Estimated by a model fitted to DFT

ML-predicted r²SCAN+rVV10 predicts that monoclinic LaTaO4(100) with a hexagonal MoN(10-11) overlayer (remark: this method failed a lab check: work of separation) has a work of separation of 2.35 J/m².
ML-predicted r²SCAN+rVV10 predicts that cubic SrPd2(110) with an α-Ta(100) overlayer has a work of separation of 3.56 J/m².
ML-predicted r²SCAN+rVV10 predicts that Pm-3n W(110) on Pa-3 PdAs2(110) has a work of separation of 3.8 J/m².
ML-predicted r²SCAN+rVV10 gives the VN(001)/La(001) interface (remark: this method has passed no lab check, and failed one on pairs that react) a work of separation of 2.03 J/m².
ML-predicted r²SCAN+rVV10 predicts that the rock salt-structured TaN(001)/AgMg(110) interface (remark: this method has passed no lab check, and failed one on pairs that react) has a work of separation of 1.56 J/m².
ML-predicted r²SCAN+rVV10 gives Fm-3m DyH2(111) on P63/m Ti3Se4(10-10) a work of separation of 1.46 J/m².
ML-predicted r²SCAN+rVV10 gives orthorhombic SrZnO2(001) with a tetragonal TaO2(110) overlayer (remark: this method failed a lab check: work of separation) a work of separation of 1.91 J/m².
ML-predicted r²SCAN+rVV10 predicts that orthorhombic Pt2Ge3(201) with a tetragonal CuAu(110) overlayer has a work of separation of 2.37 J/m².